Machine-learning estimates, not calculations

wurtzite GaN (P63mc), P on N's site next to interstitial vanadium (V, which isn't a vacancy)
functional: ML-predicted HSE06
binding energy of the complex for P(N)⁰ + vanadium(i)⁺¹ -> (P(N)–vanadium(i))⁺¹ (energy released on pairing): 0.42 eV

ceria (CeO2) (Fm-3m), Si on Ce's site next to W on Ce's site
functional: estimated HSE06
remark: shallow levels aren't counted
(0/−1) CTL above the VBM: 3.39 eV

ferroelectric orthorhombic HfO2, defect pair of Be replacing Hf and Zr replacing Hf (Be(Hf)–Zr(Hf))
functional: ML-estimated HSE06
remark: shallow levels aren't counted
(−1/−2) CTL above the VBM: 1.4 eV

2H-WS2 (P63/mmc), Cd on W's site next to Ga on W's site
functional: ML-HSE06
remark: shallow levels aren't counted
(−1/−2) CTL above the VBM: 0.65 eV

alpha-quartz SiO2 (P3221), defect pair of As replacing Si and Cu at an interstitial site (As(Si)–Cu(i))
functional: ML-estimated HSE06
binding energy of the complex for neutral pair from neutral constituents (energy released on pairing): 4.34 eV

wurtzite AlN, defect pair of Sc replacing Al and Ta replacing Al (Sc(Al)–Ta(Al))
functional: surrogate HSE06
binding energy of the complex for neutral pair from neutral constituents (energy released on pairing): 0.42 eV

h-BN (P63/mmc), defect pair of F replacing N and a N antisite on the B site (F(N)–N(B))
functional: ML-HSE06
remark: shallow levels aren't counted
(+1/0) CTL above the VBM: 3.07 eV

diamond (C), defect pair of a substitutional As dopant and Be at an interstitial site (As(C)–Be(i))
functional: ML-estimated HSE06
remark: shallow levels aren't counted
(+2/+1) CTL below the CBM: 3.27 eV

zincite (ZnO), defect pair of Ag replacing Zn and a missing O atom (Ag(Zn)–v(O))
functional: ML-HSE06
binding energy of the complex for neutral pair from neutral constituents (energy released on pairing): 1.59 eV

alpha-Al2O3, defect pair of C replacing O and Se replacing O (C(O)–Se(O))
functional: surrogate HSE06
binding energy of the complex for neutral pair from neutral constituents (energy released on pairing): 1.3 eV

hafnon (HfSiO4), defect pair of Ag replacing Hf and B replacing Si (Ag(Hf)–B(Si))
functional: estimated HSE06
remark: shallow levels aren't counted
(−1/−2) CTL above the VBM: 1.61 eV

bixbyite In2O3, defect pair of Al replacing In and Se replacing O (Al(In)–Se(O))
functional: surrogate HSE06
remark: shallow levels aren't counted
(+2/0) CTL above the VBM: 1.52 eV

4H-SiC, defect pair of Al replacing Si and In replacing C (Al(Si)–In(C))
functional: ML-estimated HSE06
binding energy of the complex for Al(Si)⁻¹ + In(C)⁺² -> (Al(Si)–In(C))⁺¹ (energy released on pairing): 1.52 eV

cubic InP (F-43m), defect pair of As replacing P and Cl replacing P (As(P)–Cl(P))
functional: ML-estimated HSE06
binding energy of the complex for EF at the CBM (energy released on pairing): 0.09 eV

diamond-cubic Si, Hf(i) migration, charge state +2
functional: ML-predicted HSE06
migration barrier: 1.95 eV

CuAu-type In0.5Ga0.5As, defect pair of Na replacing Ga and Na at an interstitial site (Na(Ga)–Na(i)), ordered alloy
functional: ML-HSE06
binding energy of the complex for neutral pair from neutral constituents (energy released on pairing): 1.17 eV

CaF2 (Fm-3m), Zr migration by the vacancy mechanism, fluorite-type, on Ca's site, paired with a vacancy of Ca, charge 0
functional: ML-r²SCAN
migration barrier: 3.03 eV

α-quartz GeO2, Br(i) migration, charge state +3
functional: ML-predicted r²SCAN
migration barrier: 1.21 eV

rutile TiO2 (P42/mnm), defect pair of Li replacing Ti and Zr replacing Ti (Li(Ti)–Zr(Ti))
functional: ML-predicted HSE06
binding energy of the complex for neutral pair from neutral constituents (energy released on pairing): 0.15 eV

InGaZnO4 (P2/m), defect pair of Si replacing Ga and Na at an interstitial site (Si(Ga)–Na(i)), ordered alloy
functional: surrogate HSE06
binding energy of the complex for Si(Ga)⁺¹ + Na(i)⁺¹ -> (Si(Ga)–Na(i))⁺² (energy released on pairing): -0.26 eV

tetragonal SrTiO3 (I4/mcm), defect pair of Ga replacing Sr and Mg replacing Ti (Ga(Sr)–Mg(Ti))
functional: ML-predicted HSE06
binding energy of the complex for neutral pair from neutral constituents (energy released on pairing): 2.47 eV

zincblende GaAs (F-43m), defect pair of a Ga antisite on the As site and Ti replacing Ga (Ga(As)–Ti(Ga))
functional: estimated HSE06
remark: shallow levels aren't counted
(0/−1) CTL above the VBM: 0.45 eV

cubic Y2O3 (Ia-3), defect pair of Se replacing O and a missing Y atom (Se(O)–v(Y))
functional: ML-predicted HSE06
remark: shallow levels aren't counted
(−1/−3) CTL above the VBM: 3 eV

β-Ga2O3, Nb(i) migration, charge state +5
functional: ML-predicted HSE06
migration barrier: 1.54 eV